Estimates for ideal, clean interfaces

film of Ti2O3(11-20) [R-3c] on TiH2(112) [I4/mmm] by ML-estimated r2SCAN+rVV10 => ideal work of separation 2.3 J m⁻²
film of HfSi(001) [Pnma] on SrZnO2(101) [Pnma] by ML-estimated r2SCAN+rVV10 (remark: this method failed a lab check: work of separation) => ideal work of separation 1.57 J m⁻²
film of AlInN2(010) [Pmc21] [wurtzite (10-10)] on SnS2(0001) [P-3m1] by ML-estimated r2SCAN+rVV10 => ideal work of separation 0.53 J m⁻²
F-43m GaP(100) on Fd-3m Si(100) by ML-estimated r2SCAN+rVV10 => ideal work of separation 2.36 J m⁻²
Pm-3m TiRe(111) on Pm-3n Nb3Sn(100) by ML-estimated r2SCAN+rVV10 => ideal work of separation 5.42 J m⁻²
P-3m1 HfS2(0001) on Fm-3m K2Te(111) by ML-estimated r2SCAN+rVV10 => ideal work of separation 0.24 J m⁻²
film of Ir3Ge7(100) [Im-3m] on KH(100) [Fm-3m] by ML-estimated r2SCAN+rVV10 (remark: this method failed a lab check: work of separation) => ideal work of separation 0.97 J m⁻²
film of LaRh2(110) [Fd-3m] on Hf5Si3(10-10) [P63/mcm] by ML-estimated r2SCAN+rVV10 => ideal work of separation 4.96 J m⁻²
film of CdTe(111)A [F-43m] on RuTe2(111) [Pa-3] by ML-estimated r2SCAN+rVV10 => ideal work of separation 1.21 J m⁻²
film of LaPb3(100) [Pm-3m] on NdB6(111) [Pm-3m] by ML-estimated r2SCAN+rVV10 => ideal work of separation 1.32 J m⁻²
Sc(0001)/Ga2O3(010) (β-gallia type) interface by ML-estimated r2SCAN+rVV10 (remark: this method failed a lab check: a work of adhesion's change between two substrates) => ideal work of separation 4.22 J m⁻²
film of La(111) [Fm-3m] on LaZn(100) [Pm-3m] by ML-estimated r2SCAN+rVV10 => ideal work of separation 2.05 J m⁻²